Neural-network predictions for real and hypothetical materials (not calculations)

crystal & space group & theory & longitudinal wave velocity [km s⁻¹] \\
\hline
Ba10Zn5Sb3As2N5 & P21/c & ML-r2SCAN+rVV10 & 3.80 \\
CaTi2Ge2 & I4/mmm & ML-DFT (r2SCAN) & 5.56 \\
La2Ni4AgGe3 & Pmn21 & ML-DFT (r2SCAN) & 4.40 \\
LaYAgIn & P4mm & ML-DFT (r2SCAN) & 3.62 \\
Y3Co6Sn5 & Immm & ML-DFT (r2SCAN) & 4.66 \\
CPtNi & Cmcm & ML-DFT (r2SCAN) & 5.00 \\
C5H12Br3Cu2Se & P-1 & ML-r2SCAN+rVV10 & 2.67 \\
BaGdFe2Si2 & Pmn21 & ML-DFT (r2SCAN) & 3.91 \\